amorphous Si$_{0.48}$La$_{0.41}$Sc$_{0.11}$O$_{1.265}$N$_{0.316}$
functional: ML-r2SCAN
remark: a learned potential made the glass
predicted bandgap energy with band tails included: 3.44 eV

Ba$_3$Y$_4$Al$_2$O$_{12}$ [R3]
functional: ML-HSE06
high-frequency dielectric constant: 3.56

Ca$_2$CdTe$_3$ [Pnma]
functional: ML-HSE06 with spin-orbit coupling where it matters, averaged at 300 K, over all directions
direction-averaged hole mass from HSE06: 0.64 m0

MoP(10$\bar{1}$0) grown on MgB$_4$(001)
functional: ML-r²SCAN+rVV10
remark: this method failed a lab check
work of separation per unit area: 2.66 J m⁻²

Pr$_{15}$MgCu$_6$Bi$_9$P$_2$ [Pm]
functional: ML-r2SCAN
K$_0$: 61 GPa

AgNi$_3$(TiO$_3$)$_4$ [R32]
functional: ML-HSE06
predicted band gap: 0.37 eV

TiPoO$_4$ [Pnc2]
functional: ML-r2SCAN
shear modulus G: 52 GPa

Ca$_3$Pu$_2$TaB$_6$ [C2/m]
functional: ML-HSE06
predicted band gap: 0.00 eV

Ir$_5$Ga$_3$ [Pbam]
functional: ML-r2SCAN
shear modulus G: 99 GPa

CoThF6 [P42/mcm]
functional: ML-r²SCAN+U+rVV10
formation energy from the elements: -3.56 eV per atom

MnNi$_3$ [Cmmm]
functional: ML-r2SCAN
plasma energy ħω_p: 6.08 eV

BaMoAuAg [R3m]
functional: ML-r2SCAN
plasma energy ħω_p: 3.15 eV

La$_3$PtZn$_2$ [Cmmm]
functional: ML-r2SCAN
plasma energy ħω_p: 3.69 eV

Ba2BeS3 [Pnma], (210) surface
functional: ML-r2SCAN
IP: 4.50 eV

a-Al$_2$O$_3$/Ir$_3$Cu interface
functional: ML-r2SCAN
remark: a learned potential made the glass
unrelaxed interfacial separation energy per unit area: 1.47 J m⁻²

Pm-3n Nb3Sn(100) on F-43m ScAuSn(110)
functional: ML-r²SCAN+rVV10 with HSE06 band edges
remark: this method failed a lab check
electron injection barrier: 0.31 eV

Mg$_3$Sb$_2$O$_6$ [P$\bar{1}$], (0 1 1) surface
functional: ML-r2SCAN
surface formation energy: 0.50 J m⁻²

HfO₂ with a crystalline Ta₃TlN₄ metal gate
functional: ML-r2SCAN
remark: a learned potential made the glass
unrelaxed interfacial separation energy per unit area: 1.15 J m⁻²

AgInTeS [Cc, #9], Ce replacing Ag
functional: ML-r²SCAN+rVV10 with HSE06 band edges
remark: further charges may be stable
(0/+1) donor level above the valence band: 1.09 eV

BaPb5S6 [C2/m]
functional: ML-r²SCAN+rVV10
effective mass of electrons: 0.247 m0

Co$_2$ZrSn [P4/mmm], (2 1 2) surface
functional: ML-r2SCAN
vacuum work function: 3.88 eV

AgHgVO$_4$ [C2/m]
functional: ML-HSE06
predicted band gap: 2.80 eV

Nb/β-Ga$_2$O$_3$(100) contact
functional: ML-r²SCAN with HSE06 band edges
remark: this method failed a lab check
electron injection barrier: 0.23 eV

Ac3LaCd3P18 [P63/mmc]
functional: ML-r2SCAN
shear modulus G: 30.2 GPa